According to ML-DFT (r2SCAN), Cu4Rh3Zr2 (C2/m, no. 12) has an absorptive part of the interband relative permittivity at 1 eV of 32.7.

At the ML-DFT (r2SCAN) level, PtSc2P (Cm, no. 8) shows an absorptive part of the interband relative permittivity at 1 eV of 15.8.

According to ML-DFT (r2SCAN), Y6C2NF3 (C2/m) has an absorptive part of the interband relative permittivity at 1 eV of 10.8.

According to ML-r2SCAN+rVV10, BaAuZrSe3 (P21/m) has an absorptive part of the interband relative permittivity at 1 eV of 2.11.

According to ML-DFT (r2SCAN), NiPdCuSb (F-43m) has an absorptive part of the interband relative permittivity at 1 eV of 6.0.

At the ML-DFT (r2SCAN) level, Mg15Nb12AgRh2 (P4/mmm) shows an absorptive part of the interband relative permittivity at 1 eV of 45.5.

According to ML-DFT (r2SCAN), IrSc8ZrO3 (Pmn21, no. 31) has an absorptive part of the interband relative permittivity at 1 eV of 29.0.

According to ML-DFT (r2SCAN), Au14Zr32C16PS (Amm2, no. 38) has an absorptive part of the interband relative permittivity at 1 eV of 33.1.

According to ML-DFT (r2SCAN), Zn2Sn2As3N (C2) has an absorptive part of the interband relative permittivity at 1 eV of 3.58.

At the ML-DFT (r2SCAN) level, Ni4Ga2Sc7Zr3 (Immm, no. 71) shows an absorptive part of the interband relative permittivity at 1 eV of 37.4.

According to ML-DFT (r2SCAN), Au2Pt3Sb2 (C2/m, no. 12) has an absorptive part of the interband relative permittivity at 1 eV of 40.7.

At the ML-DFT (r2SCAN) level, MgZrNi2Al4 (Amm2) shows an absorptive part of the interband relative permittivity at 1 eV of 30.7.

According to ML-DFT (r2SCAN), BaPdAuGa2 (P4/nmm) has an absorptive part of the interband relative permittivity at 1 eV of 39.3.

According to ML-r2SCAN+rVV10, Th10C3Ge4 (I4/mmm) has an absorptive part of the interband relative permittivity at 1 eV of 28.0.

At the ML-r2SCAN+rVV10 level, Y3Sb2Se (P-3m1, no. 164) shows an absorptive part of the interband relative permittivity at 1 eV of 3.35.

According to ML-DFT (r2SCAN), NiFe2InAl5Mn (P4/mmm, no. 123) has an absorptive part of the interband relative permittivity at 1 eV of 37.4.